Calculated results with some random noise added

With approximate DFT-HSE06, we obtain for a Ti–vacancy defect pair (TiHf–VHf) in o-HfO2 in Pca21 (remark: Ti_Hf–v_Hf(-5) may not be converged; Ti_Hf–v_Hf(-6) may not be converged; Ti_Hf–v_Hf can rearrange into a lower defect) an E_CBM - E(5-/6-) of 0.84 eV.